Surrogate-model predictions

estimated HSE gives interstitial O next to interstitial vanadium (V, which isn't a vacancy) in zinc-blende SiGe [F-43m] (an ordered alloy) an Eb (positive means attraction) for O_i^× + vanadium_i^•• ⇌ (O_i–vanadium_i)^•• of 0.5 eV. ML-estimated HSE06 gives C on Ga's site next to Mo on Ga's site in beta-Ga2O3 [C2/m] a pair binding energy for a Fermi level at the conduction band's bottom of 0.35 eV.